Estimates, from a fitted model

# ML-estimated elastic constant c13 [GPa]; ML-estimated formation enthalpy [eV per atom]; ML-estimated bulk modulus B [GPa]; ML-estimated Debye temperature [K]; ML-estimated mean atomic volume [Å³]
In2Pd2Yb: 77 -0.74 90 180 21
Mn2SiW5: 160 -0.09 270 370 14.2
Mn3.64Ga0.36: 45 -0.09 120 430 12.9
calcium bromide chloride (CaBrCl): 11 -2.57 21 210 30
Os0.94Ru0.06: 220 -0.02 400 470 14.0
In4Sn3Te12: 15 -0.31 21 150 34
Co2Te4Ti: 28 -0.45 48 220 22
F12NiPb4: 39 -2.24 50 230 14.7